Estimates from a network trained on simulations for real and hypothetical materials.

With ML-r2SCAN meta-GGA, we obtain for orthorhombic GaMo2Ir [Ama2, no. 40] an energy of the lowest plasmon mode of 21 eV.
Calculations on monoclinic Ba8AsN2 [C2/m, no. 12] with ML-r²SCAN+rVV10 yield an energy of the lowest plasmon mode of 7 eV.
Calculations on tetragonal ZnCu2Zr3 [P4/mmm, no. 123] with ML-r2SCAN meta-GGA yield an energy of the lowest plasmon mode of 15 eV.
With ML-r2SCAN meta-GGA, we obtain for cubic CrMo2Ti [F-43m, no. 216] an energy of the lowest plasmon mode of 10 eV.
Calculations on monoclinic Au2PtZn3Ca [C2/m, no. 12] with ML-r2SCAN meta-GGA yield an energy of the lowest plasmon mode of 11 eV.
Calculations on Ca8Al3SnW3 [R3] with ML-r2SCAN meta-GGA yield an energy of the lowest plasmon mode of 12 eV.
With ML-r2SCAN meta-GGA, we obtain for HfMoNiP [P21/m] an energy of the lowest plasmon mode of 21 eV.
With ML-r2SCAN meta-GGA, we obtain for orthorhombic Au8Cu6Zr2Hf9La4 [Cmmm, no. 65] an energy of the lowest plasmon mode of 13 eV.
With ML-r2SCAN meta-GGA, we obtain for cubic Ga6MnNd2 [Fm-3m, no. 225] an energy of the lowest plasmon mode of 14 eV.
With ML-r2SCAN meta-GGA, we obtain for trigonal Zn2Dy [P31, no. 144] an energy of the lowest plasmon mode of 13 eV.
With ML-r2SCAN meta-GGA, we obtain for tetragonal Zr2Cd7SiPt5 [P4/mmm, no. 123] an energy of the lowest plasmon mode of 12 eV.
Calculations on tetragonal Ga2Ti6N [I4/mmm, no. 139] with ML-r2SCAN meta-GGA yield an energy of the lowest plasmon mode of 17 eV.
Calculations on orthorhombic ScZn2Ba2 [Cmmm, no. 65] with ML-r2SCAN meta-GGA yield an energy of the lowest plasmon mode of 9 eV.
Calculations on ZrAuBa [P-62m] with ML-r2SCAN meta-GGA yield an energy of the lowest plasmon mode of 10 eV.
Calculations on cubic AlCu4Ge [F-43m, no. 216] with ML-r2SCAN meta-GGA yield an energy of the lowest plasmon mode of 16 eV.
Calculations on La2In5 [P4/mbm] with ML-r2SCAN meta-GGA yield an energy of the lowest plasmon mode of 12 eV.